Q: What does ML-r2SCAN+rVV10 with HSE06 band edges give for B1 LiF (100) covered by B2 ThTe (110) (remark: this method failed a lab check)?
A: The barrier height ΦBn is 3.86 eV.

Q: What does ML-HSE06+SOC give for the ZnSeTe (Te content 56.25%)–Zn0.4375Cd0.5625S0.6875Te0.3125 heterointerface, (110) orientation, at the in-plane lattice constant of GaSb (remark: this method failed a lab check)?
A: The CBM of Zn0.4375Cd0.5625S0.6875Te0.3125 relative to ZnSe0.4375Te0.5625 is -0.56 eV.

Q: What does ML-DFT (r2SCAN) give for orthorhombic Zr4Ta6NbSi4 (space group F222, #22)?
A: The predicted electronic band gap is 0.00 eV.

Task: estimate the ML-r2SCAN+rVV10 result for monoclinic B6Cl16Br4N2Pb (space group P21/c, #14).
Answer: electron band mass 18.2 m_0

Q: What does an ML model of a dielectric-dependent hybrid+SOC give for the LaAl0.75Sc0.25O3–La0.5Y0.5ScO3 heterointerface, (001) orientation, at the in-plane lattice constant of KTa0.75Nb0.25O3 (remark: this method failed a lab check)?
A: The VBM of LaAl0.75Sc0.25O3 relative to La0.5Y0.5ScO3 is 0.04 eV.

Task: estimate the ML-hybrid DFT (HSE06) result for monoclinic AcIrF7 (space group P21, #4).
Answer: predicted electronic band gap 2.27 eV

Q: What does ML-HSE06+SOC give for Al0.875Ga0.125Sb/In0.5Al0.5N on InAs(110) (remark: this method failed a lab check)?
A: The VBM of Al0.875Ga0.125Sb relative to In0.5Al0.5N is 0.99 eV.

Q: What does ML-DFT (r2SCAN) give for La2Zr2O5Se2 (space group I4/mmm)?
A: The ion-clamped dielectric constant (r²SCAN) is 5.39.

Task: estimate the ML-r2SCAN+rVV10 result for face-centered cubic Pt (100)/cubic ZrOS (110) (remark: this method failed a lab check).
Answer: ideal work of separation 2.00 J/m²

Q: What does ML-r2SCAN+rVV10 give for the (111) surface of monoclinic Na2ZrSnS4 (space group P2/c, #13)?
A: The E_surf is 0.46 J/m².

Task: estimate the ML-DFT (r2SCAN) result for the (001) surface of monoclinic Tm5Sn3Ge (space group C2/m, #12).
Answer: work function 3.40 eV

Q: What does ML-DFT (r2SCAN) give for the (102) surface of tetragonal Ba5Zn3O (space group P4/nmm, #129)?
A: The work function is 2.34 eV.

Q: What does ML-DFT (r2SCAN) give for tetragonal La4ZrSnO10 (space group I-42d, #122)?
A: The electron band mass is 0.65 m_0.

Q: What does ML-DFT (r2SCAN) give for orthorhombic FrY2CuS4 (space group Cmcm, #63)?
A: The predicted electronic band gap is 1.21 eV.

Q: What does ML-r2SCAN with HSE06's shift give for amorphous hafnium yttrium magnesium oxynitride (Y/(Hf+Y+Mg) = 0.34, Mg/(Hf+Y+Mg) = 0.19, N/(N+O) = 0.19) (remark: a learned potential made the glass; this method failed a lab check)?
A: The predicted optical band gap (Tauc) is 3.98 eV.

Q: What does ML-HSE06+SOC give for the In0.375Ga0.625As0.125Sb0.875–InGaAs (In content 75%) heterointerface, (001) orientation, at the in-plane lattice constant of GaSb (remark: this method failed a lab check)?
A: The VBM of In0.375Ga0.625As0.125Sb0.875 relative to In0.75Ga0.25As is 0.53 eV.

Task: estimate the ML-DFT (r2SCAN) result for an isolated Ag solute atom in hexagonal La (space group P63/mmc, #194).
Answer: solution energy referenced to the solute's elemental chemical potential -0.03 eV

Q: What does ML-DFT (r2SCAN) give for triclinic Fr2HfCO2F6 (space group P1, #1)?
A: The ion-clamped dielectric constant (r²SCAN) is 2.24.

Q: What does ML-DFT (r2SCAN) give for triclinic Ca8Ge7SbO24 (space group P-1, #2)?
A: The bulk modulus is 183 GPa.

Q: What does ML-r2SCAN+rVV10 with HSE06 band edges give for Sn (100) on top of YF3 (001) (β-YF3 structure)?
A: The barrier height ΦBn is 4.36 eV.

Q: What does ML-DFT (PBEsol) give for Np4Al5Tl4Pt5O28 (space group P21/c)?
A: The predicted electronic band gap is 0.00 eV.

Task: estimate the ML-DFT (r2SCAN) result for triclinic Al2Ag15Sb3S15 (space group P-1, #2).
Answer: predicted electronic band gap 1.48 eV

Task: estimate the ML-DFT (r2SCAN) result for a largely disordered Tl3Ir electrode on a-HfO2 (remark: a learned potential made the glass).
Answer: unrelaxed work of adhesion 0.49 J/m²

Q: What does ML-r2SCAN+rVV10 give for TiAl3-type NbGa3 (001)/monoclinic Ga2O3 (100) (remark: this method failed a lab check)?
A: The ideal work of separation is 1.00 J/m².